Estimates, from a fitted model

Columns: ML-estimated energy gap [eV]; ML-estimated Debye temperature [K]; ML-estimated highest optical mode frequency [cm^-1]; ML-estimated melting point [K]
Cu2B2O5 3.06 471 1442 1305
EuScCuTe3 0.87 190 204 1348
holmium barium telluride HoBa₀.₈Te₂.₂ 1.56 177 161 1777
Ga2SiGeS6 2.83 267 569 1031
K5AgSb2 1.24 173 186 977
Sr₂Te₀.₀₂S₀.₉₈Se 3.90 283 207 2251
Na₃ZnB₄.₅Al₀.₅O₁₀ 3.35 462 1392 1134
In₀.₃₉Ga₀.₆₁As₀.₄P₀.₆ 1.64 329 363 1253